## zirconium carbide (001) covered by aluminum(111)
ML-r2SCAN+rVV10 results
remark: this method failed a lab check
work of separation (WoS): 2.09 J m⁻²

## CoAl(110) on La2SiO5(−101) (X1 oxyorthosilicate structure)
ML-r2SCAN+rVV10 results
remark: this method failed a lab check
work of separation (WoS): 1.09 J m⁻²

## diniobium carbide (011̄1) covered by tin(100)
ML-r2SCAN+rVV10 results
remark: this method failed a lab check
work of separation (WoS): 2.36 J m⁻²

## C54-structured titanium disilicide (010) covered by tin(100)
ML-r2SCAN+rVV10 results
remark: this method failed a lab check
work of separation (WoS): 1.57 J m⁻²

## yttrium monosilicide (111) covered by Pt₃Sn(111)
ML-r2SCAN+rVV10 results
remark: this method failed a lab check
work of separation (WoS): 3.12 J m⁻²

## tin dioxide (110) covered by titanium(0001)
ML-r2SCAN+rVV10 results
remark: this method failed a lab check
work of separation (WoS): 4.74 J m⁻²

## N-terminated ditantalum nitride (1̄21̄1) covered by bismuth(0001)
ML-r2SCAN+rVV10 results
remark: this method failed a lab check
work of separation (WoS): 1.25 J m⁻²

## Al₂SiO₅(001) covered by strontium(111)
ML-r2SCAN+rVV10 results
remark: this method failed a lab check
work of separation (WoS): 1.51 J m⁻²

## Al-terminated Ti₂AlC(0001) covered by platinum(111)
ML-r2SCAN+rVV10 results
remark: this method failed a lab check
work of separation (WoS): 4.85 J m⁻²

## tantalum disilicide (112̄1) covered by magnesium(0001)
ML-r2SCAN+rVV10 results
remark: this method failed a lab check
work of separation (WoS): 2.00 J m⁻²

## ditantalum silicide (101) covered by thallium(0001)
ML-r2SCAN+rVV10 results
remark: this method failed a lab check
work of separation (WoS): 1.86 J m⁻²

## calcium oxide (001) covered by bismuth(0001)
ML-r2SCAN+rVV10 results
remark: this method failed a lab check
work of separation (WoS): 0.33 J m⁻²